Output of a DFT surrogate for materials that may not exist (not first-principles results)

Q: What does ML-r2SCAN+rVV10 give for a-Hf0.79Zr0.21O0.8N0.8 (remark: a learned potential made the glass)?
A: The Young's modulus is 163 GPa.